Machine-learning estimates, not calculations

* TiSi2(111) (Fddd) deposited on L12 CuAu3(110): estimated r²SCAN+rVV10 work of separation 2.65 J/m²